At the ML-r2SCAN+D4 level, BiTe2 [P3m1] shows a rigidity modulus of 10.4 GPa. At the ML-r2SCAN+rVV10 level, C4H12N2O8SeU [C2/m] shows a rigidity modulus of 10.3 GPa.